Compound, Space group, Functional, Estimated band-gap energy [eV]
Ta6Ga3SnSb3Ir6, P63mc, ML-HSE06, 1.06
CdAl2Cl8, Pc, ML-HSE06, 5.55
Bi8ZrSi7O28, Cm, ML-DD-RSH-CAM with spin-orbit coupling, 4.53
YAlB₂O₆, P3̄1c, ML-HSE06, 7.40
AuAgCu₂Zr₂Se₆, P1̄, ML-HSE06, 1.20
ZnCaGeO₄, Pbam, an ML model of an optimally tuned hybrid with spin-orbit coupling, 5.47
C₁₀H₁₆MoN₆, P1̄, ML-HSE06, 2.29
InTlP2, I-42d, ML-GW (G₀W₀@r2SCAN), 0.58
Na₂Rb₂OBr₂, I4/mmm, ML-HSE06, 2.94
NiTe₂O₅, P4₂/nbc, ML-HSE06, 3.93
gadolinium niobium oxide (GdNb₄O₉), P4/n, ML-HSE06, 1.36
barium bismuth rhodium fluoride (Ba₈BiRh₇F₄₀), P1̄, ML-HSE06, 3.07